Rough figures, taken from calculations and perturbed at random

polar orthorhombic HfO2, La_Hf-Mg_Hf complex
functional: approximate HSE06
remark: the host may rearrange around Mg_Hf(+1)
binding energy (positive if they attract) (La_Hf(-1) + Mg_Hf(+1) → La_Hf–Mg_Hf(0)): 1.57 eV